Estimated by a model fitted to DFT

1. Si, complex formed by a carbon interstitial defect and a nickel interstitial defect: ML-DFT-HSE06 E_bind (> 0 is attractive) for C_i (q = 0) + Ni_i (q = 0) → (C_i–Ni_i) (q = 0) 0.88 eV
2. InGaZnO4 (P2/m), O on Zn's site next to interstitial Ga, an ordered alloy: ML-predicted DFT-HSE06 E_bind (> 0 is attractive) for Fermi level at the valence band maximum -0.43 eV
3. monoclinic Ga2O3, complex formed by molybdenum replacing gallium and a chlorine interstitial defect: estimated DFT-HSE06 E_bind (> 0 is attractive) for Mo_Ga (q = +2) + Cl_i (q = +1) → (Mo_Ga–Cl_i) (q = +3) -0.56 eV
4. ordered Hf0.5Zr0.5O2 (Pc, monoclinic), complex formed by copper replacing zirconium and interstitial hafnium, alloy in an ordered configuration: estimated DFT-HSE06 E_bind (> 0 is attractive) for Cu_Zr (q = -3) + Hf_i (q = +4) → (Cu_Zr–Hf_i) (q = +1) 3.92 eV
5. monoclinic HfO2 (P21/c), Si on Hf's site next to interstitial vanadium (V, which isn't a vacancy): ML-DFT-HSE06 E_bind (> 0 is attractive) for Si_Hf (q = 0) + vanadium_i (q = +3) → (Si_Hf–vanadium_i) (q = +3) 1.49 eV
6. GaP, complex formed by lutetium replacing gallium and sodium replacing gallium: ML-DFT-HSE06 E_bind (> 0 is attractive) for neutral pair from neutral constituents 0.17 eV
7. alpha-quartz SiO2 (P3221, trigonal), complex formed by magnesium replacing silicon and an iron interstitial defect: surrogate DFT-HSE06 E_bind (> 0 is attractive) for Mg_Si (q = 0) + Fe_i (q = +2) → (Mg_Si–Fe_i) (q = +2) 2.65 eV
8. wurtzite ZnO (P63mc), Re on Zn's site next to Sr on Zn's site: estimated DFT-HSE06 E_bind (> 0 is attractive) for neutral pair from neutral constituents 0.07 eV
9. AlN, complex formed by arsenic replacing nitrogen and carbon replacing nitrogen: ML-predicted DFT-HSE06 E_bind (> 0 is attractive) for As_N (q = 0) + C_N (q = 0) → (As_N–C_N) (q = 0) 0.74 eV
10. GaN, complex formed by hafnium replacing gallium and interstitial gallium: estimated DFT-HSE06 E_bind (> 0 is attractive) for Hf_Ga (q = +1) + Ga_i (q = +1) → (Hf_Ga–Ga_i) (q = +2) -0.09 eV
11. monoclinic ZrO2 (P21/c), Ba on Zr's site next to N on O's site: ML-estimated DFT-HSE06 E_bind (> 0 is attractive) for Ba_Zr (q = 0) + N_O (q = +5) → (Ba_Zr–N_O) (q = +5) 1.69 eV
12. diamond (C), complex formed by substitutional sulfur and a copper interstitial defect: surrogate DFT-HSE06 E_bind (> 0 is attractive) for S_C (q = +1) + Cu_i (q = +1) → (S_C–Cu_i) (q = +2) -0.42 eV